Predictions of a model fitted to DFT for possibly hypothetical materials.

[ML-r²SCAN] Co2TiO4 (Fd-3m): Poisson's ratio = 0.354
[ML-r²SCAN] GaPdPtTa (I-4m2): Poisson's ratio = 0.387
[ML-r2SCAN+rVV10] SnAsTe4 (C2/m): Poisson's ratio = 0.362
[ML-r²SCAN] BiCu12Nb2TeSe16 (Pm): Poisson's ratio = 0.320
[ML-r²SCAN] Au2Ga2SrSe2 (R-3m): Poisson's ratio = 0.351
[ML-r2SCAN+rVV10] V2Se (P4/nmm): Poisson's ratio = 0.229
[ML-r²SCAN] ZnCu4Ti (F-43m): Poisson's ratio = 0.301
[ML-r²SCAN] Y5GaSe4 (I4/m): Poisson's ratio = 0.237